Estimated by a model fitted to DFT

At the ML-predicted HSE06 level, v_Si-mediated Zr_Si diffusion in hexagonal SiC (P63mc) (4H, doubly negative) shows a migration barrier of 3.78 eV.
At the ML-estimated r2SCAN level, Cd_i diffusion in rhombohedral Al2O3 (R-3c) (corundum, doubly positive) shows a migration barrier of 2.2 eV.